Properties predicted by machine learning for materials that may not exist (not first-principles results)

[ML-r2SCAN] Y6Hf2Mn3Ni3 in Immm, no. 71: formation energy = -0.13 eV per atom
[ML-r2SCAN] Fe7Rh2Lu in P4/mmm, no. 123: formation energy = -0.18 eV per atom
[ML-r²SCAN+rVV10] CsAgZnHfS4 in Ama2, no. 40: formation energy = -1.21 eV per atom
[ML-r2SCAN] Ni12CuMg3 in P4/mmm: formation energy = -0.05 eV per atom